Estimated by a model fitted to DFT

Within ML-HSE06, Ca migration by the vacancy mechanism in SiC (P63mc) (4H, on C's site, paired with a vacancy of C, charge +2) is found to have a migration barrier of 4.97 eV.
Within ML-r2SCAN, Zr migration by the interstitial mechanism in Cu2O (Pn-3m) (cuprite, charge +4) is found to have a migration barrier of 1.22 eV.
Within estimated HSE06, La migration by the interstitial mechanism in ZnS (F-43m) (zinc-blende, charge +3) is found to have a migration barrier of 1.27 eV.
Within ML-predicted HSE06, P migration by the vacancy mechanism in MgO (Fm-3m) (rock-salt, on O's site, paired with a vacancy of O, charge 0) is found to have a migration barrier of 4.11 eV.
Within estimated r2SCAN, Nb migration by the vacancy mechanism in BeO (P63mc) (wurtzite, on Be's site, paired with a vacancy of Be, charge -1) is found to have a migration barrier of 2.55 eV.
Migration of the O(As)–V(As) pair in gallium arsenide (GaAs) (q = -2) was studied in surrogate r2SCAN, where its migration barrier equals 2.68 eV.
Niᵢ migration in fluorite-type calcium fluoride (No. 225) (q = +1) was studied in surrogate r2SCAN, where its migration barrier equals 1.74 eV.
Cuᵢ migration in zinc-blende boron nitride (No. 216) (q = 0) was studied in ML-predicted r2SCAN, where its migration barrier equals 0.63 eV.
Within ML-estimated r2SCAN, Fᵢ migration in fluorite-type nickel disilicide (No. 225) is found to have a migration barrier of 0.71 eV.
F migration by the vacancy mechanism in Sc2O3 (Ia-3) (bixbyite, on O's site, paired with a vacancy of O, charge +3) was studied in ML-predicted HSE06, where its migration barrier equals 1.04 eV.
Cuᵢ migration in zinc oxide (ZnO) (q = +2) was studied in ML-predicted r2SCAN, where its migration barrier equals 0.57 eV.
Within ML-r2SCAN, In migration by the vacancy mechanism in TaN (P-6m2) (WC-type, on N's site, paired with a vacancy of N) is found to have a migration barrier of 5.23 eV.
Within ML-estimated r2SCAN, migration of the Te(O)–V(O) pair in tetragonal zirconia (No. 137) (q = 0) is found to have a migration barrier of 3.37 eV.
Within ML-estimated r2SCAN, Nᵢ migration in β-gallium oxide (No. 12) (q = -1) is found to have a migration barrier of 1.16 eV.
Mnᵢ migration in rhombohedral lanthanum aluminate (No. 167) (q = 0) was studied in estimated r2SCAN, where its migration barrier equals 1.25 eV.
Sbᵢ migration in rutile titanium dioxide (No. 136) (q = -1) was studied in ML-estimated r2SCAN, where its migration barrier equals 1.16 eV.